Formula, Space group, System, Functional, Remark, Result
Cd4MgSe5, I-4, temperature: 300, ML-r2SCAN+rVV10, -, "directionally averaged lattice thermal conductivity κ_l at 300 K for a monoisotopic composition (Peierls–Boltzmann equation, r2SCAN) 4.4 W/(m·K)"
a-Co0.94Y0.06, -, -, ML-DFT (r2SCAN), a learned potential made the glass, density ρ 8.41 g/cm3
amorphous Te58In26Hf16 oxide, -, -, ML-r2SCAN+rVV10, a learned potential made the glass, Young's modulus of elasticity 61 GPa
tristrontium tungstate (Sr3WO6), R-3, O monovacancy (V_O), ML-r2SCAN with HSE06 band edges, further charges may be stable, donor level (+1/0) above E_v 4.02 eV
H dissolved in Ta at 850 K, -, -, ML-DFT (r2SCAN), -, free energy change per solute atom on segregation from the bulk to grain boundaries -0.59 eV
amorphous Sn37Al26In25Ga12 oxide, -, -, ML-DFT (r2SCAN), a learned potential made the glass, static dielectric constant 13.3
In3GaO6, Ia-3, Cr on Ga's site, ML-hybrid DFT (HSE06), further charges may be stable, acceptor level (0/−1) above E_v 3.28 eV
amorphous Fe42Co49Zr9, -, -, ML-DFT (r2SCAN), a learned potential made the glass, density ρ 8.10 g/cm3
boron monoarsenide (BAs), F-43m, Te dopant on an As site (Te_As), ML-hybrid DFT (HSE06), further charges may be stable, acceptor level (0/−1) above E_v 2.11 eV
MnBSe2, Pmm2, -, ML-r2SCAN+rVV10, without LO-TO splitting, highest optical phonon frequency at Γ 720 cm^-1
magnesium orthogermanate (Mg2GeO4), I4/mmm, -, ML-r2SCAN0, -, clamped-ion dielectric permittivity ε(∞) 3.13
Mo3Ba5, I4/mcm, -, ML-DFT (r2SCAN), -, unscreened plasma frequency 1.80 eV